Formula, Space group, Theory, Room-temperature resistivity [μΩ cm]
Al₈PaPd₄Zr, Pmmn, ML-r²SCAN, 33.5
Os₂Si₂Y, P4/nmm, ML-r²SCAN, 45.2
Y4Sc2Be9Al7Co2, P-4m2, ML-PBEsol, 38.3
CFe₂Mg₂, Cmce, ML-r²SCAN, 28.7